These calculated values have been blurred a little, so none is exact

Compound  Symmetry  Case  Theory  Remark  Result
HfZrO4  Pc  La substituting for Hf directly beside the H interstitial, an ordered alloy  approximate HSE06  -  thermodynamic 0/-2 level above the valence band 4.05 eV
silicon  -  As_Si substitutional defect and a single As atom replacing Si on neighbouring sites  approximate HSE06  -  thermodynamic charge transition level (+2/+1) from the valence band 0.55 eV
α-quartz SiO2  -  complex of As on the Si site and a S atom occupying an O site  approximate HSE06  -  energy of the 0/-1 transition above the valence band top 4.55 eV
C  Fd-3m  nearest-neighbor pair of S at a C site and Be substituting for C  approximate HSE06  at or just beyond a band edge in HSE06  +1/0 ionization level above the VBM 0.04 eV